Surrogate-model predictions

| crystal | system | theory | remark | E_c − ε(0/-2) [eV] |
|---|---|---|---|---|
| monoclinic HfO2 | complex of Lu on the Hf site and Al on the Hf site | surrogate HSE06 | shallow levels aren't counted | 4.26 |